Estimated by a model fitted to DFT

NbIr3(110) [Pm-3m] on a Hf(10-11) [P63/mmc] substrate / ML-predicted r2SCAN+rVV10 / work of separation: 6.19 J/m²
Nb3S4(10-10) [P63/m] on a WB(001) [I41/amd] substrate / ML-predicted r2SCAN+rVV10 / work of separation: 2.11 J/m²
Pm-3m ThRh3(110) on Pm-3m FeNi3(100) / ML-predicted r2SCAN+rVV10 / work of separation: 4.48 J/m²
Fm-3m Co(110) on C2/c Cu6Sn5(001) / ML-predicted r2SCAN+rVV10 / work of separation: 3.11 J/m²
P63/mmc Mg(10-10) on Pnma CaSc2O4(100) / ML-predicted r2SCAN+rVV10 (remark: this method failed a lab check: work of separation) / work of separation: 0.87 J/m²
Na(110) [Im-3m] on a ZnS(10-10) [P63mc] [4H polytype] substrate / ML-predicted r2SCAN+rVV10 (remark: this method failed a lab check: work of separation) / work of separation: 0.81 J/m²
TiIr3(111) [Pm-3m] on a Pa(101) [I4/mmm] substrate / ML-predicted r2SCAN+rVV10 / work of separation: 5.23 J/m²
Sb(01-15) [R-3m] on a CdSe(0001)A [P63mc] substrate / ML-predicted r2SCAN+rVV10 (remark: this method failed a lab check: work of separation) / work of separation: 0.65 J/m²
Pm-3m NbRh3(110) on Fm-3m SnF3(110) / ML-predicted r2SCAN+rVV10 (remark: this method failed a lab check: work of separation) / work of separation: 2.13 J/m²
Nb3Au(100) [Pm-3n] on an In(001) [I4/mmm] substrate / ML-predicted r2SCAN+rVV10 / work of separation: 2.7 J/m²
DyH2(111) [Fm-3m] on a Zr(10-11) [P63/mmc] substrate / ML-predicted r2SCAN+rVV10 / work of separation: 2.14 J/m²
Fe2O3(0001) [R-3c] on a GeTe(111) [Fm-3m] substrate / ML-predicted r2SCAN+rVV10 / work of separation: 1.16 J/m²
Ti3AlC(100) [Pm-3m] on a Lu(0001) [P63/mmc] substrate / ML-predicted r2SCAN+rVV10 / work of separation: 3.23 J/m²
LuRh2(100) [Fd-3m] on an AlInAs2(001) [P-4m2] [zincblende (100)] substrate / ML-predicted r2SCAN+rVV10 (remark: this method failed a lab check: work of separation) / work of separation: 2.62 J/m²
Aem2 Bi2TeO5(100) on F-43m AlAs(100) / ML-predicted r2SCAN+rVV10 / work of separation: 0.95 J/m²
ZrTe5(021) [Cmcm] on a Ca3SnO(110) [Pm-3m] substrate / ML-predicted r2SCAN+rVV10 (remark: this method failed a lab check: work of separation) / work of separation: 1.17 J/m²
TiB2(10-11) [P6/mmm] on a PbF2(111) [Fm-3m] substrate / ML-predicted r2SCAN+rVV10 (remark: this method failed a lab check: work of separation) / work of separation: 1.04 J/m²
Im-3m Li(110) on Pnma Ca2SiO4(100) / ML-predicted r2SCAN+rVV10 (remark: this method failed a lab check: work of separation) / work of separation: 1.1 J/m²
P-3m1 TiS2(0001) on 6H SiC(0001)B / ML-predicted r2SCAN+rVV10 / work of separation: 1.13 J/m²
Nb(110)–CoSi(110) interface / ML-predicted r2SCAN+rVV10 (remark: this method has passed no lab check, and failed one on pairs that react) / work of separation: 3.91 J/m²
Tm2O3(110) [Ia-3] on a ZnCr2O4(110) [Fd-3m] substrate / ML-predicted r2SCAN+rVV10 / work of separation: 1.79 J/m²
CuCl(110) [F-43m] on a GaP(110) [F-43m] substrate / ML-predicted r2SCAN+rVV10 / work of separation: 1.16 J/m²
Fm-3m YSe(100) on Pm-3m CuAu3(110) / ML-predicted r2SCAN+rVV10 / work of separation: 2.11 J/m²
Sb2Te(0001) [P-3m1] on a La2O3(01-11) [P-3m1] substrate / ML-predicted r2SCAN+rVV10 (remark: this method failed a lab check: work of separation) / work of separation: 0.37 J/m²
P21/m HfS3(001) on R-3m RbErO2(10-14) / ML-predicted r2SCAN+rVV10 / work of separation: 0.46 J/m²
Sr3SiO(100) [Pnma] on a BaTe2(112) [I4/mcm] substrate / ML-predicted r2SCAN+rVV10 / work of separation: 1.18 J/m²
BaCO3(100) [Pnma] on a Na3Sb(0001) [P63/mmc] substrate / ML-predicted r2SCAN+rVV10 / work of separation: 0.75 J/m²
CrSb(10-10) [P63/mmc] on a Ta2C(01-11) [P-3m1] substrate / ML-predicted r2SCAN+rVV10 / work of separation: 2.84 J/m²
BiOF(001) [P4/nmm] on a HfSe2(0001) [P-3m1] substrate / ML-predicted r2SCAN+rVV10 / work of separation: 0.26 J/m²
Cmcm TiSi2(010) on Fm-3m Ag(111) / ML-predicted r2SCAN+rVV10 / work of separation: 2.31 J/m²
CoGa(110) [Pm-3m] on a SnO2(110) [P42/mnm] substrate / ML-predicted r2SCAN+rVV10 (remark: this method failed a lab check: work of separation) / work of separation: 1.27 J/m²
CoGa3(100) [P42/mnm] on a NiSi(111) [Pnma] substrate / ML-predicted r2SCAN+rVV10 / work of separation: 2.79 J/m²